Li$_{3}$Ta$_{8}$Ir$_{8}$Al$_{3}$Zn$_{3}$B$_{2}$ (R3m)
functional: ML-DFT-r2SCAN
predicted smallest direct gap: 0.69 eV

Rb$_{2}$PbHgO$_{4}$ (C2)
functional: ML-DFT-r2SCAN
energy distance from the lowest conduction band to the next: 2.67 eV

AgYSe$_{2}$ (I$\bar{4}$2d)
functional: ML-r2SCAN+rVV10 and r2SCAN
hydrostatic charge coefficient d$_{h}$ (absolute value): 0.00 pC/N

Mg$_{4}$Pd$_{2}$Ag$_{3}$ (P$\bar{3}$m1)
functional: ML-DFT-r2SCAN
spectral position of the reflectivity minimum: 453 nm

RaIn3Ga3Te4S5 (I422)
functional: ML-r2SCAN+rVV10 shifted to the HSE06 gap
α$_{direct}$ at λ = 589 nm: 0.4 per μm

Mn$_{6}$AlGe (Pm$\bar{3}$)
functional: ML-DFT-r2SCAN
elastic tensor component C$_{44}$: 72.9 GPa

Ag$_{2}$Ni$_{3}$Ca$_{3}$FePt(AsO$_{4}$)$_{2}$(PO$_{4}$)$_{4}$ (C2)
functional: ML-r2SCAN+U
saturation magnetisation μ_0M_s: 0.027 T

V2Pt3Zn (P4/mmm)
functional: ML-DFT-r2SCAN
root-mean-square Fermi velocity: 3.91 ×10⁵ m/s